Surrogate-model predictions

ML-r²SCAN run on ZnTe [F-43m], I migration by the vacancy mechanism, zinc-blende, on Te's site, paired with a vacancy of Te, charge +3 finished: migration barrier = 1.56 eV
estimated r²SCAN run on trigonal GeO₂ [P3₁21, trigonal], Nᵢ migration, α-quartz, 1+ charge state finished: migration barrier = 1.36 eV
estimated HSE run on hexagonal SiC [P6₃mc, hexagonal], interstitial vanadium diffusion, 4H, 3+ charge state finished: migration barrier = 2.96 eV
surrogate r²SCAN run on cubic tantalum carbide (TaC) [Fm3̄m, cubic], migration of the Zn_C–V_C pair, rock-salt finished: migration barrier = 4.05 eV
surrogate r²SCAN run on cubic cadmium telluride (CdTe) [F4̄3m, cubic], Clᵢ migration, zinc-blende, 3+ charge state finished: migration barrier = 0.89 eV
ML-predicted r²SCAN run on cubic indium phosphide (InP) [F4̄3m, cubic], Auᵢ migration, zinc-blende, 1+ charge state finished: migration barrier = 0.7 eV
estimated HSE run on TiO2 [I41/amd], F migration by the interstitial mechanism, anatase, charge +1 finished: migration barrier = 2.04 eV
ML-predicted HSE run on cubic zinc sulfide (ZnS) [F4̄3m, cubic], migration of the Re_Zn–V_Zn pair, zinc-blende, 3+ charge state finished: migration barrier = 2.26 eV